Estimated by a model fitted to DFT

ML-r2SCAN+rVV10 predicts that YbPd(111) covered by WP₂(010) has a work of interfacial separation of 2.55 J/m2.

ML-r2SCAN+rVV10 gives TaC(100) covered by Tm(101̄1) a work of interfacial separation of 2.98 J/m2.

ML-r2SCAN+rVV10 gives WC(101̄0) covered by Cr₃C₂(100) a work of interfacial separation of 5.35 J/m2.

ML-r2SCAN+rVV10 predicts that BaO-terminated BaTiO₃(001) (cubic perovskite structure) covered by Pt₃Sn(111) (remark: this method failed a lab check: a work of adhesion's change between two substrates) has a work of separation (WoS) of 0.86 J/m2.

ML-r2SCAN+rVV10 predicts that SmSI(0001) covered by CdAs₂(100) has a work of interfacial separation of 0.41 J/m2.

ML-r2SCAN+rVV10 predicts that Pt(111) on Y2SiO5(001) (X2 oxyorthosilicate structure) (remark: this method failed a lab check: a work of adhesion's change between two substrates) has a work of separation (WoS) of 1.19 J/m2.

ML-r2SCAN+rVV10 gives CaO(100) covered by SrNiF₆(101̄0) a work of interfacial separation of 0.85 J/m2.

ML-r2SCAN+rVV10 predicts that SrIn₂O₄(100) covered by TiTe₂(0001) (remark: this method failed a lab check: work of separation) has a work of interfacial separation of 0.38 J/m2.

ML-r2SCAN+rVV10 gives Immm V3B4(110) on R-3m AgScO2(01-12) (remark: this method failed a lab check: work of separation) a work of interfacial separation of 2.04 J/m2.

ML-r2SCAN+rVV10 gives YGa₂(0001) covered by NbSb₂(001) a work of interfacial separation of 2.4 J/m2.

ML-r2SCAN+rVV10 gives I4/mmm In(110) on Pm-3m CuAu3(100) a work of interfacial separation of 2.22 J/m2.

ML-r2SCAN+rVV10 gives Ti₃SiC₂(101̄2) covered by MoB(001) a work of interfacial separation of 4.31 J/m2.

ML-r2SCAN+rVV10 gives Cu₃NbS₄(110) covered by Rh(110) (remark: this method failed a lab check: work of separation) a work of interfacial separation of 2.53 J/m2.

ML-r2SCAN+rVV10 predicts that InSb(110) covered by ZrGe₂(010) (remark: this method failed a lab check: work of separation) has a work of interfacial separation of 1.21 J/m2.

ML-r2SCAN+rVV10 gives Pd(111) covered by LaTe(100) a work of interfacial separation of 2.99 J/m2.

ML-r2SCAN+rVV10 predicts that AgSbF₆(100) covered by Ba₂PbO₄(001) has a work of interfacial separation of 0.97 J/m2.

ML-r2SCAN+rVV10 predicts that HfH₂(112) covered by PtTe(0001) has a work of interfacial separation of 1.46 J/m2.

ML-r2SCAN+rVV10 gives LaPO₄(010) (monazite structure) covered by Na(110) (remark: this method failed a lab check: a work of adhesion's change between two substrates) a work of separation (WoS) of 0.49 J/m2.

ML-r2SCAN+rVV10 gives YGe₃(010) covered by Ag(100) a work of interfacial separation of 1.99 J/m2.

ML-r2SCAN+rVV10 predicts that Immm V3B4(001) on P-3m1 Sb2Te(0001) has a work of interfacial separation of 2.24 J/m2.

ML-r2SCAN+rVV10 gives Ta₂O₅(100) covered by K₃P(101̄0) a work of interfacial separation of 0.74 J/m2.

ML-r2SCAN+rVV10 gives K₂Pt(110) covered by V₂AlC(0001) (remark: this method failed a lab check: work of separation) a work of interfacial separation of 1.83 J/m2.

ML-r2SCAN+rVV10 gives Sb(0001) on WB(110) (α-MoB structure) (remark: this method has passed no lab check, and failed one on pairs that react) a work of separation (WoS) of 1.04 J/m2.

ML-r2SCAN+rVV10 predicts that SiC₂N₄(111) covered by Li₂CeN₂(0001) has a work of interfacial separation of 1.47 J/m2.

ML-r2SCAN+rVV10 gives Fm-3m InTe(100) on P213 CoSi(111) a work of interfacial separation of 1.88 J/m2.

ML-r2SCAN+rVV10 predicts that Pm-3n V3Si(100) on Pmmn CrSBr(001) (remark: this method failed a lab check: work of separation) has a work of interfacial separation of 0.69 J/m2.

ML-r2SCAN+rVV10 predicts that BeO(101̄0) covered by BaCl₂(001) has a work of interfacial separation of 0.46 J/m2.

ML-r2SCAN+rVV10 predicts that Ni₂B(112) (CuAl2 structure) covered by Rh(111) (remark: this method has passed no lab check, and failed one on pairs that react) has a work of separation (WoS) of 4.57 J/m2.

ML-r2SCAN+rVV10 gives TaN(101̄0) [P6̄m2] covered by PtGe₂(110) a work of interfacial separation of 1.21 J/m2.

ML-r2SCAN+rVV10 predicts that Im-3m Mo(100) on R-3m Sr2NI(11-20) (remark: this method failed a lab check: work of separation) has a work of interfacial separation of 1.51 J/m2.

ML-r2SCAN+rVV10 predicts that CaSc₂O₄(001) covered by HfRu(110) (remark: this method failed a lab check: work of separation) has a work of interfacial separation of 2.22 J/m2.

ML-r2SCAN+rVV10 gives Cu₆Sn₅(100) covered by NbTe₂(201̄) a work of interfacial separation of 0.71 J/m2.